Estimated by a model fitted to DFT

When Pm-3m ZrRh3(110) on F-43m GaAs(100) is calculated with estimated r²SCAN+rVV10 (remark: this method failed a lab check: work of separation), the W_sep is 3.34 J/m².
When I4/mcm CoSn2 (100) deposited on Pnnm RuAs2 (001) is calculated with estimated r²SCAN+rVV10 (remark: this method failed a lab check: work of separation), the W_sep is 1.99 J/m².
We ran estimated r²SCAN+rVV10 on R-3c Zr3O (11-23) deposited on P6/mmm NbB2 (0001) and found that its W_sep is 5.16 J/m².
When P6/mmm AlB2 (10-12) deposited on Pnma NiSi (111) is calculated with estimated r²SCAN+rVV10, the W_sep is 3.22 J/m².
We ran estimated r²SCAN+rVV10 on P63/mmc Cr2AlC (0001) deposited on Fm-3m CaSe (100) (remark: this method failed a lab check: work of separation) and found that its W_sep is 1.41 J/m².
When R-3m Sb2Te3(0001) on P63/m Sr3GaN3(10-11) is calculated with estimated r²SCAN+rVV10, the W_sep is 0.62 J/m².
When I-42d AgGaTe2(110) on Pnnm FeSe2(010) is calculated with estimated r²SCAN+rVV10, the W_sep is 0.4 J/m².
When R-3m Bi (01-12) deposited on Pm-3m ZrRh3 (110) is calculated with estimated r²SCAN+rVV10, the W_sep is 2.95 J/m².
We ran estimated r²SCAN+rVV10 on P4/mbm Nb3B2 (111) deposited on Fm-3m YN (100) (remark: this method failed a lab check: work of separation) and found that its W_sep is 1.95 J/m².
We ran estimated r²SCAN+rVV10 on P63/mmc Ti2AlN (0001) deposited on Im-3m Li (110) and found that its W_sep is 2.21 J/m².
When Pm-3m BaSnO3 (110) deposited on Fddd Sc2S3 (001) is calculated with estimated r²SCAN+rVV10, the W_sep is 1.79 J/m².
When P6/mmm MgB2 (10-11) deposited on Pm-3m ScPd3 (100) is calculated with estimated r²SCAN+rVV10, the W_sep is 3.29 J/m².
When a Ce (001)/C49-structured TiSi2 (111) stack is calculated with estimated r²SCAN+rVV10 (remark: this method has passed no lab check, and failed one on pairs that react), the W_sep is 3.01 J/m².
We ran estimated r²SCAN+rVV10 on I4/mcm Hf2Si (001) deposited on Ccce AuSn4 (010) and found that its W_sep is 3.19 J/m².
When Pm-3m HfRu (100) deposited on P63/mmc Mg (10-10) is calculated with estimated r²SCAN+rVV10, the W_sep is 3.67 J/m².
When P42/mnm TaO2 (110) deposited on P4/nmm LaOBr (001) is calculated with estimated r²SCAN+rVV10 (remark: this method failed a lab check: work of separation), the W_sep is 0.58 J/m².
We ran estimated r²SCAN+rVV10 on P6/mmm NbAu2 (11-20) deposited on P-6m2 TaN (11-20) and found that its W_sep is 3.8 J/m².
We ran estimated r²SCAN+rVV10 on Pm-3m Ti3InN (110) deposited on P213 CoSi (100) and found that its W_sep is 4.1 J/m².
We ran estimated r²SCAN+rVV10 on Fd-3m HfW2 (111) deposited on I4/mmm Y2BiO2 (001) and found that its W_sep is 3.2 J/m².
When Fm-3m Al (100) deposited on Pnnm CuSe2 (010) is calculated with estimated r²SCAN+rVV10, the W_sep is 1.43 J/m².
When a Rh (001)/ZrSi (210) stack is calculated with estimated r²SCAN+rVV10 (remark: this method has passed no lab check, and failed one on pairs that react), the W_sep is 5.04 J/m².
When I4/m Hf5Te4 (100) deposited on F-43m ZrCoBi (110) is calculated with estimated r²SCAN+rVV10 (remark: this method failed a lab check: work of separation), the W_sep is 1.62 J/m².
When Fm-3m Pd (110) deposited on P42/mnm Ti2N (111) is calculated with estimated r²SCAN+rVV10, the W_sep is 4.81 J/m².
When R-3m NaYS2 (0001) deposited on C2/m ZnV2O6 (001) is calculated with estimated r²SCAN+rVV10, the W_sep is 0.35 J/m².
When P63/mmc Ru (10-11) deposited on Fm-3m TbAs (100) is calculated with estimated r²SCAN+rVV10, the W_sep is 2.99 J/m².
We ran estimated r²SCAN+rVV10 on P6222 CrSi2 (10-10) deposited on F-43m CdSe (110) and found that its W_sep is 1.59 J/m².
When Fd-3m TiW(111) [bcc (111)] on P-6m2 ZrTe(11-20) is calculated with estimated r²SCAN+rVV10, the W_sep is 2.75 J/m².
When P63/mmc NiSb (10-10) deposited on Cmcm HfGe2 (001) is calculated with estimated r²SCAN+rVV10, the W_sep is 1.3 J/m².
We ran estimated r²SCAN+rVV10 on Pm-3m TiIr3 (111) deposited on P-6m2 InSe (0001) (remark: this method failed a lab check: work of separation) and found that its W_sep is 1.24 J/m².
When Pnma Pt3Ge2 (100) deposited on Fd-3m Si (111) is calculated with estimated r²SCAN+rVV10 (remark: this method failed a lab check: work of separation), the W_sep is 3.2 J/m².
We ran estimated r²SCAN+rVV10 on Pm-3m ScAl3 (111) deposited on P4/mmm Sr2Nb5O9 (001) and found that its W_sep is 1.38 J/m².
When P63/mmc InGaO3 (0001) deposited on Fddd Ag2SO4 (001) is calculated with estimated r²SCAN+rVV10, the W_sep is 0.62 J/m².